Surrogate-model predictions

formula  space group  case  theory  binding energy (positive if they attract) (between neutral defects) [eV]
diamond cubic Si  Fd-3m  Au on Si's site next to Au on Si's site  estimated HSE  1.57